Surrogate-model predictions for materials that may not exist (not first-principles results)

## ScCo$_2$RuC in #123, neutral ruthenium-site vacancy, Ru-rich
ML-r2SCAN meta-GGA results
formation energy: 1.52 eV

## Ti$_9$Al$_3$Bi$_4$N$_4$ in #63, neutral nitrogen-site vacancy, N-rich
ML-r2SCAN meta-GGA results
formation energy: 4.10 eV